Estimates from a network trained on simulations.

When MgPtAl2O6 [Cc] is calculated with ML-r2SCAN, the hole–LO-phonon Fröhlich coupling αh is 3.